ML-r2SCAN+rVV10 gives Rb$_{2}$CaCe$_{2}$Se$_{6}$ (C2/m) (temperature: 300 K) an isochoric heat capacity of 1.2 MJ/(m³ K). ML-r2SCAN+SOC predicts that YAg$_{2}$LuO$_{4}$ (P-3m1) has a valence spin splitting coefficient α of 0.000 eV Å. ML-DFT-r2SCAN gives K$_{7}$NaP$_{8}$F$_{4}$ (Immm) a volume of 25 Å³/atom. ML-DFT-r2SCAN gives Li$_{2}$Ag(NiO$_{3}$)$_{2}$ (P-1) a Curie Weiss temperature of 40 K. ML-DFT-r2SCAN gives Ho$_{2}$Al (Pnma) a reflectance (650 nm) of 55 %. ML-r2SCAN+rVV10 gives a B1 LiF(100)/Zn$_{3}$As$_{2}$(101) [P4$_{2}$/nmc] junction a shortest distance across of 2.2 Å. ML-DFT-r2SCAN predicts that TaRh$_{2}$Au (P4/mmm) has a predicted band gap with spin-orbit coupling of 0.0 eV. ML-DFT-r2SCAN gives SrPd$_{5}$Ge (P4/mmm) an elastic constant (C11) of 166 GPa. ML-DFT-r2SCAN predicts that CaIrTiO$_{6}$ (P-31c) has a distance to the next conduction band of its spin of 0.0 eV. ML-r2SCAN+rVV10 gives AcPaTe$_{4}$ (P2/m) a predicted least direct gap of 1.0 eV. ML-DFT-r2SCAN gives ErLuNi (Pnma) (remark: 4f moments left out) a largest atomic moment of 0.08 μB. ML-DFT-r2SCAN gives ZnGd$_{2}$Al$_{2}$O$_{7}$ (P2$_{1}$/m) (temperature: 300 K) a frequency below which heat is carried (50%) of 53 cm-1.